# Approximate values from a learned model for possibly hypothetical materials (not calculations)

compound  space group  system  theory  remark  (-1/0) charge transition level above the VBM [eV]
NbMg8Sb3N12  P2, no. 3  C incorporated on the N sublattice (C_N)  ML-HSE  further charges may be stable  1.30
Cs3InSbAs  Ima2  C on As's site  ML-HSE  further charges may be stable  0.98
MoLi4O5  P-1, no. 2  Mo vacancy (V_Mo)  ML-HSE  further charges may be stable  2.29
ordered Cd0.5Zn0.5Te  Cm, no. 8  Sb incorporated on the Te sublattice (Sb_Te)  ML-r2SCAN+rVV10 with HSE06 band edges  further charges may be stable  0.27
SbPO4  P2_1/m, no. 11  N incorporated on the O sublattice (N_O)  ML-r2SCAN+rVV10 with HSE06 band edges  further charges may be stable  1.45
CuSrSeF  P4/nmm, no. 129  F interstitial (F_i)  ML-r2SCAN with HSE06 band edges  further charges may be stable  0.36
Bi2Cs3Br9  P-3m1, no. 164  Se incorporated on the Br sublattice (Se_Br)  ML-r2SCAN+rVV10 with HSE06 band edges  further charges may be stable  1.04
Ga4O5  R-3m, no. 166  Al incorporated on the Ga sublattice (Al_Ga)  ML-DD-RSH-CAM  further charges may be stable  4.45
La2Ta2MnBiSb3Rh3  P21  Rh on La's site  ML-HSE  further charges may be stable  0.32
Li4P2S6  P-3m1, no. 164  Pd incorporated on the S sublattice (Pd_S)  ML-r2SCAN with HSE06 band edges  further charges may be stable  2.26
Sr2BAlSe5  Cmc2_1, no. 36  antisite B on the Al sublattice (B_Al)  ML-HSE  further charges may be stable  1.88
BaSi2  Pbcm  K on Ba's site  ML-r2SCAN with HSE06 band edges  further charges may be stable  0.05
GeS2  P42/nmc  As on Ge's site  ML-r2SCAN+rVV10 with HSE06 band edges  further charges may be stable  1.34
TaBaF7  Pa-3, no. 205  F interstitial (F_i)  ML-r2SCAN with HSE06 band edges  further charges may be stable  2.68
Mg3ZnS4  P-43m  Ti on Zn's site  ML-r2SCAN with HSE06 band edges  further charges may be stable  4.36
FeMg3RbTe2S3  I-4m2, no. 119  Li incorporated on the Fe sublattice (Li_Fe)  ML-r2SCAN+rVV10 with HSE06 band edges  further charges may be stable  0.72
Mg3SrSiN4  I4_1/a, no. 88  Al incorporated on the Si sublattice (Al_Si)  ML-HSE  further charges may be stable  0.47
Cu6As4S9  P2_1, no. 4  antisite As on the S sublattice (As_S)  ML-r2SCAN with HSE06 band edges  further charges may be stable  0.06
VMg2N3  Cmc2_1, no. 36  Si incorporated on the vanadium sublattice (Si_V)  ML-r2SCAN with HSE06 band edges  further charges may be stable  0.81
YZnPO  R-3m  V on Y's site  ML-HSE  further charges may be stable  0.72
BaTi2O5  Cmce  Cl on O's site  ML-HSE  further charges may be stable  4.01
AlCdSbTe  R3m, no. 160  Cr incorporated on the Al sublattice (Cr_Al)  ML-HSE  further charges may be stable  0.64
ZnS  F-43m, no. 216  Ni incorporated on the S sublattice (Ni_S)  ML-r2SCAN+rVV10 with HSE06 band edges  further charges may be stable  2.39
GeC  R3m  B on C's site  ML-r2SCAN with HSE06 band edges  further charges may be stable  0.64
BN  P6_3/mmc, no. 194  Be incorporated on the B sublattice (Be_B)  ML-PBE0  further charges may be stable  1.19
YBa2SbO6  C2/m, no. 12  Co incorporated on the Sb sublattice (Co_Sb)  ML-HSE  further charges may be stable  1.02
MoSc2O6  I4_1/acd, no. 142  Mo interstitial (Mo_i)  ML-HSE  further charges may be stable  3.22
Li2O2  C2/m, no. 12  H in an interstitial position (H_i)  ML-HSE  further charges may be stable  1.70
MgCaSi2O6  C2/c, no. 15  Si vacancy (V_Si)  ML-r2SCAN with HSE06 band edges  further charges may be stable  2.70
AlZn2AgS4  I-42m, no. 121  Cu incorporated on the Zn sublattice (Cu_Zn)  ML-r2SCAN with HSE06 band edges  further charges may be stable  1.22
ZrAl2O5  Cmcm, no. 63  O vacancy (V_O)  ML-DD-RSH-CAM  further charges may be stable  6.65
Ag2B2SSe3  C2, no. 5  Fe incorporated on the B sublattice (Fe_B)  ML-HSE  further charges may be stable  0.88